NaBr(100) [Fm-3m] grown on HgI2(001) [P42/nmc] was studied in ML-r²SCAN+rVV10 (remark: this method failed a lab check), where its ideal work of separation equals 0.2 J/m2.

beryllium copper telluride (Be2Cu2Te3) (space group #12) was studied in ML-r²SCAN+rVV10, where its shear modulus μ equals 27 GPa.

Ti4YSbCO8 (space group #215) was studied in ML-r²SCAN+rVV10, where its estimated energy gap equals 0.0 eV.

Within ML-r²SCAN+rVV10, monolayer ZrS2/In(101) is found to have an unrelaxed work of separation W_sep of 0.6 J/m2.